{"formula": "Ti6O", "sg": "No. 163", "case": "neutral vacancy on the oxygen sublattice (V_O), under oxygen-rich conditions", "xc": "ML-r²SCAN", "formation energy E_f [eV]": 6.21}
{"formula": "hexagonal MoS2(0001) contacted by hexagonal V2AlC(0001)", "xc": "ML-r²SCAN+rVV10 with HSE06 band edges", "remark": "this method failed a lab check", "n-type Schottky barrier height [eV]": 0.65}
{"formula": "TiN(100)/ML WSi2N4", "xc": "ML-r²SCAN+rVV10 with HSE06 band edges", "remark": "this method failed a lab check", "n-type Schottky barrier height [eV]": 0.08}
{"formula": "MgCa2CdTe4", "sg": "No. 121", "xc": "ML-r²SCAN and r²SCAN+rVV10", "clamped-ion dielectric permittivity ε(∞)": 5.09}
{"formula": "Cs4TeSO2", "sg": "P-3m1", "case": "Cs and Te on each other's sites, charge: 0", "xc": "ML-r²SCAN+rVV10", "E_f (close antisite pair) [eV]": 2.84}
{"formula": "Si7Nb12N20", "sg": "No. 187", "xc": "ML-GGA-PBEsol", "bulk elastic modulus [GPa]": 263}
{"formula": "Y4GeSiTe2", "sg": "No. 119", "xc": "ML-HSE", "estimated VBM–CBM gap [eV]": 0.00}
{"formula": "monolayer GaS on Ag(100)", "xc": "ML-r²SCAN+rVV10", "unrelaxed work of adhesion [J/m^2]": 0.47}
{"formula": "monolayer SnS on Sb(01-12)", "xc": "ML-r²SCAN+rVV10 with HSE06 band edges", "remark": "this method failed a lab check", "n-type Schottky barrier height [eV]": 1.06}
{"formula": "rhombohedral RbSmS2(0001) on α-NdB3O6(10-1)", "xc": "ML-r²SCAN+rVV10", "remark": "this method failed a lab check", "work of separation (WoS) [J/m^2]": 0.22}
{"formula": "amorphous Ge17Se73S10", "xc": "ML-r²SCAN+rVV10", "remark": "a learned potential made the glass", "dens. [g/cm^3]": 3.97}
{"formula": "glassy Si0.54N0.46:H (37 at.% H, 1.986 g/cc)", "xc": "ML-r²SCAN+rVV10", "remark": "a learned potential made the glass", "formation energy E_f [eV/atom]": -0.55}
{"formula": "CoGeF7", "sg": "No. 4", "xc": "ML-r²SCAN+U+rVV10", "estimated VBM–CBM gap [eV]": 2.27}
{"formula": "ScInP2(100) [P-4m2] [zincblende (110)] contacted by cubic MgAg(100)", "xc": "ML-r²SCAN+rVV10 with HSE06 band edges", "remark": "this method failed a lab check", "n-type Schottky barrier height [eV]": 0.82}
{"formula": "SnTaNbO6", "sg": "No. 163", "xc": "ML-r²SCAN", "ΔE_f [eV/atom]": -2.60}
{"formula": "MnNi7", "sg": "No. 225", "xc": "ML-r²SCAN", "remark": "without LO-TO splitting", "highest phonon wavenumber at q = 0 (without LO–TO splitting) [cm⁻¹]": 300}
{"formula": "Cs16Mg6AlTe2O8", "sg": "No. 44", "xc": "ML-r²SCAN", "estimated VBM–CBM gap [eV]": 0.00}
{"formula": "La5LiBi3", "sg": "No. 193", "case": "V_La migration, path: the easiest", "xc": "ML-r²SCAN+rVV10 on a learned potential's paths", "migration barrier [eV]": 0.89}
{"formula": "Ba7In2S6F8", "sg": "C2/m", "xc": "ML-r²SCAN", "bulk elastic modulus [GPa]": 52}
{"formula": "Ta3Bi deposited on amorphous ZrO2", "xc": "ML-r²SCAN", "remark": "a learned potential made the glass; this method failed a lab check", "eWF [eV]": 4.11}
{"formula": "LiMnAl11", "sg": "No. 38", "xc": "ML-r²SCAN", "ω_p [eV]": 4.04}
{"formula": "TiS2 (titanium disulphide)", "sg": "No. 166", "case": "bismuth at the sulfur position (Bi_S), optimal growth conditions for forming the defect", "xc": "ML-r²SCAN+rVV10 with HSE06 band edges", "remark": "further charges may be stable", "formation energy with the Fermi level at midgap [eV]": 1.94}
{"formula": "amorphous SiO2–HfO2 dielectric stack incorporating a layer of U–Te–O with cation fractions of 75% U and 25% Te", "xc": "ML-r²SCAN", "remark": "a learned potential made the glass; this method failed a lab check; the HfO2 is largely crystalline", "ΔV_T [V]": -0.391}
{"formula": "Sr6Y2In4O15", "sg": "No. 5", "xc": "ML-r²SCAN", "electron effective mass m* [mₑ]": 0.40}
{"formula": "V5Mo5Cr2", "sg": "No. 12", "xc": "ML-r²SCAN", "ω_p [eV]": 4.97}
{"formula": "Rh(001)/rock salt-type TaN(001)", "xc": "ML-r²SCAN+rVV10", "remark": "this method failed a lab check", "interfacial cleavage energy [J/m^2]": 4.44}
{"formula": "Er2O2(SO4)", "sg": "No. 32", "xc": "ML-r²SCANh", "remark": "without LO-TO splitting", "highest phonon wavenumber at q = 0 (without LO–TO splitting) [cm⁻¹]": 1248}
{"formula": "orthorhombic Cu2GeTe3(010) on monoclinic Nb2O5(111)", "xc": "ML-r²SCAN+rVV10", "remark": "this method failed a lab check", "work of separation (WoS) [J/m^2]": 0.37}
{"formula": "KTaO3/LaAlxIn1−xO3 (x = 0.25) heterojunction, pseudomorphic on BiAl0.75Sc0.25O3(001)", "xc": "an ML model of a dielectric-dependent hybrid + SOC", "remark": "this method failed a lab check", "valence band offset E_v(KTaO3) − E_v(LaAl0.25In0.75O3) [eV]": -0.51}
{"formula": "Rb7VO6", "sg": "P213", "xc": "ML-r²SCAN", "ΔE_f [eV/atom]": -1.76}
{"formula": "Ba3ZrO5", "sg": "No. 113", "xc": "ML-HSE", "total (electronic + ionic) dielectric constant": 29.0}
{"formula": "CaYAgTe3", "sg": "No. 15", "case": "thulium at the calcium position (Tm_Ca)", "xc": "ML-DD-RSH-CAM", "remark": "further charges may be stable; 4f levels left out", "(1+/0) donor level above the valence band [eV]": 1.40}